formula  method  remark  result
In0.5625Ga0.4375As0.9375P0.0625/In0.8125Ga0.1875As0.1875P0.8125 interface on In0.25Al0.75As(001)  ML-HSE06 with spin–orbit coupling  this method failed a lab check  hole barrier from In0.5625Ga0.4375As0.9375P0.0625 into In0.8125Ga0.1875As0.1875P0.8125 0.37 eV
AlxGa1−xAs (x = 0.4375)/Si1−xGex (x = 0.03125) interface on Si0.75Ge0.25(001)  ML-HSE06 with spin–orbit coupling  this method failed a lab check  hole barrier from Al0.4375Ga0.5625As into Si0.96875Ge0.03125 0.16 eV
Si1−xGex (x = 0.84375)/Si1−xGex (x = 0.75) interface on Si(110)  ML-HSE06 with spin–orbit coupling  this method failed a lab check  hole barrier from Si0.15625Ge0.84375 into Si0.25Ge0.75 0.11 eV
GaAs0.8125P0.1875/Al0.6875Ga0.3125As on In0.6875Al0.3125As(001)  ML-HSE06 with spin–orbit coupling  this method failed a lab check  hole barrier from GaAs0.8125P0.1875 into Al0.6875Ga0.3125As 0.36 eV